Machine-learned estimates follow: all values approximate what the named method would give, and none is a calculation or measurement. Some random noise has been added.

Applied to the Tl(0001)/Pd2Si(0001) interface after the addition of 11.1 atoms/nm² of F (remark: not checked against measurements), surrogate r²SCAN gives the film-substrate work of separation (including relaxation, with the impurity remaining on the surface where it is more stable) as 0.52 J m⁻².
Turning to a bismuth dopant on a gallium site paired with a calcium dopant on a gallium site (BiGa–CaGa) in zinc blende gallium monophosphide, the surrogate HSE complex binding energy for neutral defects (positive means attraction) amounts to about 2.2 eV.
Checked the surrogate HSE binding energy of the complex (neutral defects, positive = bound) for the (Mg_Ga–B_i) defect complex in 3C-GaP and got 2.2 eV.
System: the C-Ni pair (C_Ge–Ni_i) in zinc-blende SiGe (alloy with ordered site occupancy); functional: surrogate HSE; binding energy (positive if they attract) (between neutral defects): 0.5 eV.
Method: surrogate r²SCAN; property: relaxed separation energy per unit area; structure: the Cu(001)/Sb2O3(100) junction incorporating 0.43 ML of B (remark: not checked against measurements); value: 0.5 J m⁻².
The surrogate r²SCAN result for the relaxed interfacial work of separation of a film of Ta(110) on WSi2(101) with 1.9e14 atoms/cm² of B at the interface (remark: not checked against measurements) is about 4.18 J m⁻².
In this work, the association energy (neutral defects, energy cost of separating the pair) for a complex of interstitial Cu and interstitial Cl in zinc blende SZn (F-43m, cubic) at the surrogate HSE level is 2.6 eV.
Entry for an overlayer of Ag(001) on MoB2(10-14) with 11.4 atoms of B per square nanometre at the buried interface (remark: not checked against measurements): surrogate r²SCAN work of separation (relaxed, with the impurity staying on whichever surface gives the lower energy) = about 1.6 J m⁻².
For an interstitial Na atom trapped by a vacant site bordered by four Se in substitutional positions in Ge (remark: all defects neutral), the surrogate HSE binding energy of the added interstitial is 1.8 eV.
Q: What is the surrogate r²SCAN work of separation (relaxed, with the impurity staying on whichever surface gives the lower energy) for the Nb(110)-on-baddeleyite-type HfO2(-111) interface carrying 12.6 atoms/nm² of Ti (remark: not checked against measurements)? A: about 2.2 J m⁻².
We report the surrogate r²SCAN separation energy per unit area (after relaxation, impurity kept on the side that minimizes the energy) for the In(101)/Sr-terminated SrVO3(001) boundary decorated with 1.12 ML of S (remark: not checked against measurements) as about 0.6 J m⁻².
Within the surrogate HSE approximation, the pairing energy for neutral pair from neutral constituents (energy released on pairing) for substitutional germanium on the hafnium site next to an aluminum interstitial in monoclinic ordered Hf0.5Zr0.5O2 (Pc, alloy with ordered site occupancy) takes the value about 2.55 eV.
For a substitutional Bi atom at the interface of amorphous Mg0.8Al0.2O1.1 on Si(001) (remark: an idealized interface; a learned potential made the glass), the bulk-to-interface segregation energy expected from surrogate r²SCAN is -0.5 eV.
For S on the Si sublattice at the interface between amorphous Nb0.9Ti0.1O2.45 and SiGe(001) (remark: an idealized interface; a learned potential made the glass), we find the surrogate r²SCAN interface segregation energy (referenced to the dopant inside the semiconductor, negative if the best interface site attracts it) to be -1.62 eV.
Density functional theory with surrogate r2SCAN+rVV10 puts the work of separation after relaxation for the interface between Ag(111) and Zr-terminated CaZrO3(010) containing O impurities at 5.2e14 cm⁻² (remark: this method failed a lab check: a work of adhesion's change between two substrates) at 1.6 J m⁻².
